film of HfSi (210) on cubic La2O3 (110)
functional: ML-r²SCAN+rVV10 with HSE06 band edges
remark: this method failed a lab check
electron barrier: 1.23 eV

Pnma Ir2Si(001) on I4/mcm Ba3SiO5(001), fit 3
functional: ML-r²SCAN+rVV10 with HSE06 band edges
remark: this method failed a lab check
electron barrier: 3.14 eV

film of BaAg5 (10-10) on BaO (100)
functional: ML-r²SCAN+rVV10 with HSE06 band edges
remark: this method failed a lab check
electron barrier: 0.96 eV

R-3m PdCoO2(0001) on Fm-3m K2Te(110)
functional: ML-r²SCAN+rVV10 with HSE06 band edges
remark: this method failed a lab check
electron barrier: 0.66 eV

film of PtGe (011) on MgSiN2 (010)
functional: ML-r²SCAN+rVV10 with HSE06 band edges
remark: this method failed a lab check
electron barrier: 3.07 eV

film of Au (100) on MgAl2O4 (111), fit 2
functional: ML-r²SCAN+rVV10 with HSE06 band edges
remark: this method failed a lab check
electron barrier: 4.48 eV

film of tetragonal YSi2 (001) on Cu2CdSiS4 (010)
functional: ML-r²SCAN+rVV10 with HSE06 band edges
remark: this method failed a lab check
electron barrier: 1.00 eV

film of YPt3 (100) on AlN (10-10)
functional: ML-r²SCAN+rVV10 with HSE06 band edges
remark: this method failed a lab check
electron barrier: 3.32 eV

P6/mmm HfB2(10-11) on I23 Bi12GeO20(100)
functional: ML-r²SCAN+rVV10 with HSE06 band edges
remark: this method failed a lab check
electron barrier: 0.90 eV

film of Pd5B2 (100) on BaSiN2 (010)
functional: ML-r²SCAN+rVV10 with HSE06 band edges
remark: this method failed a lab check
electron barrier: 3.30 eV

film of AlB2-type YSi2 (10-10) on LaP (100)
functional: ML-r²SCAN+rVV10 with HSE06 band edges
remark: this method failed a lab check
electron barrier: -0.40 eV

film of HoAs (100) on FeSe2 (001)
functional: ML-r²SCAN+rVV10 with HSE06 band edges
remark: this method failed a lab check; 4f levels left out
electron barrier: 1.06 eV